Rough figures, taken from calculations and perturbed at random.

The approximate r2SCAN transition level above valence band (-1/-2) for v_Ca-La_Ca in α-CaF2 (remark: at or just beyond a band edge in HSE06) is about 8.06 eV.
The table lists the approximate HSE06 transition level above valence band (+1/0) for C on Si's site next to Ge on Si's site in α-quartz SiO2 (P3221) as about 0.7 eV.
The predicted transition level above valence band (+2/+1) for Ga on Al's site next to a vacancy of Al in α-Al2O3 (R-3c) (remark: Ga_Al–v_Al(+2) can rearrange into a lower defect; Ga_Al–v_Al(+1) can rearrange into a lower defect; Ga_Al–v_Al can rearrange into a lower defect), using approximate PBE0, is 0.6 eV.
For S_O-Cu_Zn in B4 ZnO (remark: Cu_Zn–S_O can rearrange into a lower defect), approximate r2SCAN gives the transition level above valence band (+2/+1) as about -1.12 eV.
Estimated transition level above valence band (+1/-2) for v_La-Si_La in hexagonal La2O3 (P-3m1) (remark: the host may rearrange around Si_La–v_La(+1); Si_La–v_La can rearrange into a lower defect) (approximate HSE06): 1.75 eV.
The predicted transition level above valence band (-1/-3) for O_i-H_i in monoclinic HfZrO4 (Pc, ordered alloy), using approximate PBE0, is about 4.77 eV.
For Y_Zr-Al_Hf in monoclinic HfZrO4 (Pc, ordered alloy) (remark: the host may rearrange around Al_Hf–Y_Zr(0)), we find the approximate r2SCAN transition level above valence band (0/-2) to be 0.19 eV.
This section concerns Y_Zr-Sr_Zr in baddeleyite (ZrO2) (remark: the host may rearrange around Sr_Zr–Y_Zr(0); the host may rearrange around Sr_Zr–Y_Zr(-1)), whose transition level above valence band (0/-1) in approximate HSE06 is about 0.98 eV.
The approximate r2SCAN number for the transition level above valence band (0/-1) of v_Si-Zr_Si in quartz (SiO2) (P3221) (remark: Zr_Si–v_Si can rearrange into a lower defect) is 1.39 eV.
Q: What is the approximate PBE0 transition level above valence band (0/-1) for Mg_Al-Hf_Al in wurtzite AlN (P63mc)? A: about 6.36 eV.
The value we adopt for the approximate PBE0 transition level above valence band (-1/-2) of N_O-Hf_Al in theta-Al2O3 is 6.9 eV.
The approximate HSE06 functional places the transition level above valence band (+2/+1) for H_i-Mg_C in cubic diamond (C) (remark: at or just beyond a band edge in HSE06) at 0.75 eV.
Q: What is the approximate HSE06 transition level above valence band (0/-1) for v_O-C_O in alpha-quartz SiO2 (P3221) (remark: C_O–v_O(0) has rearranged away from the named sites; C_O–v_O(-1) has rearranged away from the named sites)? A: about 4.46 eV.
